Surrogate-model predictions

ML-HSE run on Si-I, pair made of a substitutional Al atom and a substitutional Cl atom (Al_Si–Cl_Si) (remark: shallow levels aren't counted) finished: (0/+) defect level above the top of the valence band = 0.88 eV
estimated HSE run on 4H-SiC in P63mc, Mg on Si's site next to interstitial Cl (remark: shallow levels aren't counted) finished: (0/+) defect level above the top of the valence band = 0.48 eV
ML-HSE run on m-HfO₂, pair made of B at the Hf position and F at the O position (B_Hf–F_O) (remark: shallow levels aren't counted) finished: (+/2+) defect level above the top of the valence band = 0.44 eV
ML-estimated r²SCAN run on fluorite-type CoSi₂, Va_Si-mediated Ca_Si diffusion finished: migration barrier = 2.21 eV
surrogate HSE run on bixbyite In₂O₃ in Ia-3, pair made of La at the In position and La at the In position (La_In–La_In) finished: association energy (energy released on pairing) for La_In⁰ + La_In⁺ ⇌ (La_In–La_In)⁺ = 0.16 eV
estimated HSE run on 2H-WSe₂, pair made of Ga at the W position and an interstitial O atom (Ga_W–Oᵢ) (remark: shallow levels aren't counted) finished: (0/+) defect level below the bottom of the conduction band = 1.39 eV
ML-estimated HSE run on ceria (CeO₂) in Fm-3m, pair made of C at the Ce position and Si at the Ce position (C_Ce–Si_Ce) (remark: shallow levels aren't counted) finished: (0/+) defect level above the top of the valence band = 0.98 eV
surrogate r²SCAN run on β-Ga₂O₃, migration of the Mo interstitial, +6 charge state finished: migration barrier = 1.88 eV
ML-HSE run on wurtzite GaN in P6₃mc, pair made of C at the N position and an interstitial C atom (C_N–Cᵢ) finished: association energy (energy released on pairing) for C_N⁰ + Cᵢ²⁺ ⇌ (C_N–Cᵢ)²⁺ = 2.22 eV
surrogate r²SCAN run on rock salt MgO, migration of the P interstitial, +5 charge state finished: migration barrier = 3.33 eV
surrogate HSE run on anatase TiO₂, pair made of Sr at the Ti position and Zr at the Ti position (Sr_Ti–Zr_Ti) finished: association energy (energy released on pairing) for Sr_Ti⁺ + Zr_Ti⁰ ⇌ (Sr_Ti–Zr_Ti)⁺ = -0.04 eV
estimated HSE run on diamond (C), pair made of a substitutional As atom and an interstitial Ni atom (As_C–Niᵢ) finished: association energy (energy released on pairing) for As_C⁰ + Niᵢ⁻ ⇌ (As_C–Niᵢ)⁻ = 2.64 eV
ML-HSE run on wurtzite AlN in P63mc, Ag on Al's site next to Ca on Al's site finished: association energy (energy released on pairing) for Ag_Al⁰ + Ca_Al⁻ ⇌ (Ag_Al–Ca_Al)⁻ = 0.38 eV
ML-estimated HSE run on tetragonal SnO, migration of the K interstitial, +1 charge state finished: migration barrier = 0.52 eV
ML-estimated HSE run on wurtzite ZnO in P6₃mc, pair made of C at the Zn position and Mg at the Zn position (C_Zn–Mg_Zn) finished: association energy (energy released on pairing) for C_Zn²⁺ + Mg_Zn⁰ ⇌ (C_Zn–Mg_Zn)²⁺ = 0.16 eV
ML-estimated HSE run on monoclinic ZrO₂ in P2₁/c, pair made of Ge at the Zr position and an interstitial Cu atom (Ge_Zr–Cuᵢ) finished: association energy (energy released on pairing) for Ge_Zr²⁻ + Cuᵢ⁺ ⇌ (Ge_Zr–Cuᵢ)⁻ = 1.06 eV